Estimated by a model fitted to DFT

When Re substituting for W in the first coordination shell of Nb at a site normally held by W in 2H-WSe2 is calculated with ML-estimated HSE06, the complex binding energy for total charge 0 is 0.36 eV. When a complex of Sc substituting for Si and interstitial Cr at nearest-neighbour separation in 3C-SiC is calculated with surrogate HSE06, the binding energy (positive if they attract) (Sc_Si(0) + Cr_i(+2) → Sc_Si–Cr_i(+2)) is 1.79 eV. We ran surrogate HSE06 on In on the Ge site next to N replacing an O atom in argutite (GeO2) and found that its binding energy when E_F lies at mid-gap is -0.11 eV. We ran ML-HSE06 on N on the O sublattice as a nearest neighbour of Co at an interstitial site in bixbyite In2O3 in Ia-3 (remark: shallow levels aren't counted) and found that its transition level for +4/+2 relative to the VBM is 0.63 eV. When the Ge_Ga substitutional defect next to the Na_i defect in wurtzite GaN in P63mc is calculated with ML-predicted HSE06, the binding energy when E_F lies at the conduction band's bottom is -0.36 eV. When a P atom occupying a Hf site paired with interstitial K in HfO2 in Pca21 is calculated with ML-estimated HSE06, the binding energy of the complex formed via P_Hf(-3) + K_i(+1) → P_Hf–K_i(-2) is 1.52 eV. When a nearest-neighbor pair of tellurium substituting for oxygen and a Mg_Ga substitution in β-Ga2O3 is calculated with ML-HSE06 (remark: shallow levels aren't counted), the +1/-1 thermodynamic level (from VBM) is 2.16 eV. We ran surrogate HSE06 on substitutional W on the Ge sublattice diffusing with a Ge vacancy carrying total charge 0 in Ge in Fd-3m (diamond-cubic) and found that its activation energy for migration is 1.77 eV. When Zn on Si's site next to a vacancy of Si in alpha-quartz SiO2 in P3221 is calculated with surrogate HSE06 (remark: shallow levels aren't counted), the thermodynamic -4/-6 level above the valence band is 6.17 eV. We ran estimated HSE06 on the Sn_Mo-W_Mo pair in 2H-MoS2 in P63/mmc (remark: shallow levels aren't counted) and found that its transition level above valence band (0/-1) is 0.18 eV. When Si-site Pd with an adjacent Si vacancy in CoSi2 in Fm-3m (fluorite-type) is calculated with estimated r2SCAN, the migration energy is 1.76 eV. When the -2 state of Si on interstitial sites in ZrO2 (tetragonal) is calculated with ML-predicted r2SCAN, the hopping barrier for long-range diffusion is 1.34 eV. We ran ML-estimated HSE06 on a complex of the V_Si defect and the Cr interstitial at nearest-neighbour separation in β-Si3N4 and found that its binding energy evaluated at mid-gap is 5.31 eV. When the Ca_Zn-Fe_i pair in wurtzite ZnO in P63mc is calculated with ML-predicted HSE06, the complex binding energy for total charge +3 is 0.13 eV. When B at a site normally held by Si directly beside one Pd atom in place of a host Si atom in diamond cubic Si in Fd-3m is calculated with ML-predicted HSE06 (remark: shallow levels aren't counted), the transition level above valence band (+1/0) is 0.31 eV. When the Cl_i-H_i pair in diamond (C) is calculated with estimated HSE06, the complex binding energy with E_F at the valence band's top is 0.06 eV.